Machine-learning estimates, not calculations

ML-predicted r2SCAN+rVV10 predicts that the Im-3m W (100)/P6/mmm La10Si8O3 (10-10) interface has a work per unit area to separate the interface into two free surfaces of 3.8 J/m^2.